Estimates, from a fitted model

# ML-estimated mean atomic volume [Å³ per atom]; ML-estimated bulk modulus K [gigapascals]
ZnCrPO | 12.9 113
KLiMn1.88Zn0.12Si4O12 | 11.8 87
K4AgIO2 | 27 24.0
LiAs5 | 22 29.2
Mg6P2Fe | 18.3 63
Mn2InC10ClO10 | 17.1 32.6
SnH8Si4Br4O2 | 19.2 9.8
V2NbSe4 | 19.0 81